# ML estimates (not calculations)

compound	space group	method	largest phonon band gap [cm-1]
NbCrFe	Immm	ML-r²SCAN	0